Properties predicted by machine learning (not calculations).

| Formula | Space group | System | Method | Remark | Result |
|---|---|---|---|---|---|
| Al2GaMgSc4 | R-3m, rhombohedral | - | ML-r2SCAN | - | Drude plasma frequency 2.87 eV |
| Re(0001) on YAlO3(100) (orthorhombic perovskite structure) | - | - | ML-r2SCAN+rVV10 with HSE06 band edges | - | Ec − EF at the interface 3.21 eV |
| Lu4Zr5In4O22 | P-1 | neutral In vacancy, In-rich | ML-r2SCAN | - | E_form 7.78 eV |
| PbSrGeO4 | P212121, orthorhombic | - | ML-r2SCAN | - | electron effective mass m* 1.31 m_0 |
| Zn16PtSi15O48 | P1 | - | ML-r2SCAN+U | - | bulk modulus B0 82 GPa |
| AlMg3AsSe2S | I-42m, tetragonal | - | ML-r2SCAN+rVV10 | without LO-TO splitting | highest Γ-point phonon frequency 394 cm-1 |
| film of Mo(110) on MnP-structured IrSi(011) | - | - | ML-r2SCAN+rVV10 | this method failed a lab check | work of separation 4.36 J/m2 |
| NbBaSbO6 | P-31c, trigonal | tantalum incorporated on the niobium sublattice | ML-HSE06 | further charges may be stable | acceptor ionization energy (0/1-) 4.07 eV |